Rough figures, taken from calculations and perturbed at random.

For Te on Si's site next to interstitial Cl in diamond cubic Si (Fd-3m), we find the approximate HSE06 binding energy of the complex (energy released on pairing) for neutral pair from neutral constituents to be about 1.03 eV.
The approximate PBE0 data give the (3−/2−) triple acceptor level above the valence band for B on Be's site next to F on O's site in wurtzite BeO (P63mc) (remark: B_Be–F_O(-3) can rearrange into a lower defect; B_Be–F_O can rearrange into a lower defect) as 8.9 eV.
In the case of K0.5Na0.5NbO3/SrHf0.5Ge0.5O3 on KTa0.25Sb0.75O3(001) (remark: this method failed a lab check: barrier for electrons), the conduction band offset (SrHf₀.₅Ge₀.₅O₃ relative to K₀.₅Na₀.₅NbO₃) from approximate dielectric-dependent hybrid + spin-orbit coupling is about 3.8 eV.
Note that the approximate PBE0 binding energy of the complex (energy released on pairing) for (Ga_Al–Y_Al)⁰ from Ga_Al⁰ + Y_Al⁰ for Ga on Al's site next to Y on Al's site in α-Al2O3 (R-3c) is about 0.15 eV.
At the approximate HSE06 level, the (2−/1−) double acceptor level below the conduction band for a vacancy–vacancy defect pair (Va_N–Va_Si) in sinoite (disilicon dinitride oxide) (remark: v_N–v_Si(-1) can rearrange into a lower defect; v_N–v_Si(-2) can rearrange into a lower defect; v_N–v_Si can rearrange into a lower defect) is about 3.51 eV.
Next is Al on Zn's site next to interstitial H in ZnTe (F-43m), where approximate HSE06 puts the binding energy of the complex (energy released on pairing) for neutral pair from neutral constituents at 2.18 eV.
System: Mn migration by the vacancy mechanism in Pt (Fm-3m, fcc, on Pt's site, paired with a vacancy of Pt) (remark: In r2SCAN the guest polarises the host, so that the supercell has 16 Bohr magnetons at the lowest form, and 8 at the saddle); functional: approximate r²SCAN; Q (diffusion): about 1.46 eV.
If you need the conduction band offset (PdS₂ relative to MoSe₂) for a PdS₂/MoSe₂ heterobilayer, approximate r2SCAN+rVV10 with HSE06 band edges gives about -0.3 eV.
If you need the hole injection barrier for PtSi on 6H-SiC(000-1) (remark: this method failed its lab check), approximate r2SCAN with HSE06 band edges gives about 1.8 eV.
Going by approximate HSE06, the migration energy (E_m) for three-dimensional transport for In diffusing interstitially in garnet YAG (Ia-3d, 1+ charge state) should be about 0.6 eV.
Within the approximate r²SCAN approximation, the site energy w.r.t. the main interface site (substitutional, 1st Ge atomic layer) for In in place of Ge at the interface of GaAs on Ge(001) (1.55×10¹⁴ per cm²) takes the value 0.0 eV.
Approximate r2SCAN+rVV10 | cubic CaTe(100) covered by orthorhombic AgCu₂PS₄(010) | interfacial work of separation | 0.57 J/m^2
